Surrogate-model predictions

Task: estimate the ML-HSE06 result for a nearest-neighbor pair of a W_Zr substitution and substitutional Sr on the Hf sublattice in HfZrO4 (space group Pc) (an ordered alloy).
Answer: fixed-charge binding energy (q = -1) 0.63 eV

Task: estimate the estimated HSE06 result for a nearest-neighbor pair of phosphorus at an oxygen site and nitrogen in place of one oxygen atom in HfO2 (space group Pca21).
Answer: pair binding energy (N_O(-1) + P_O(+3) → N_O–P_O(+2)) 2.34 eV